Estimated by a model fitted to DFT

Calculations on a Ca dopant on an Al site adjacent to a Na dopant on an Al site in α-Al2O3 with estimated DFT-HSE06 (remark: shallow levels aren't counted) yield a transition level above valence band (0/-1) of 1.33 eV.
With surrogate DFT-HSE06, we obtain for a Li dopant on a Ga site adjacent to a Sn dopant on a Ga site in wurtzite GaN (remark: shallow levels aren't counted) a transition level above valence band (+1/0) of 0.22 eV.